Rough figures, taken from calculations and perturbed at random

approximate HSE06 run on β-Ga2O3, S on the O sublattice with a vacancy on the O sublattice as its nearest neighbour (remark: S_O–v_O(+6) may not be converged; the host may rearrange around S_O–v_O(+6); S_O(+4) may not be converged; the host may rearrange around S_O(+4)) finished: binding energy (positive if they attract) (Fermi level at the host's own trapped hole's level) = -1.74 eV
approximate HSE06 run on zinc-blende CdTe, Na_Cd-V_Cd pair finished: transition level above valence band (0/-1) = 0.15 eV
approximate HSE06 run on zinc-blende GaAs, vacancy on the Ga sublattice directly beside one Li atom in an interstitial position (remark: the atom fills the vacancy; v_Ga can rearrange into a lower defect) finished: binding energy for v_Ga(-3) + Li_i(+1) → v_Ga–Li_i(-2) = 2.58 eV
approximate HSE06 run on cubic Y2O3 (Ia-3), Ge on Y's site next to N on O's site finished: transition level above valence band (0/-2) = 4.65 eV